formula & symmetry & method & result \\
\hline
orthorhombic Y-Ni-Pt-Ta compound Y$_{2}$NiPtTa$_{4}$ & Amm2, no. 38 & ML-DFT (r2SCAN) & bulk modulus 142 GPa \\
tetragonal Li$_{7}$Ag$_{32}$AuF$_{40}$ (lithium silver gold fluoride) & P4, no. 75 & ML-DFT (r2SCAN) & predicted energy band gap 0.18 eV \\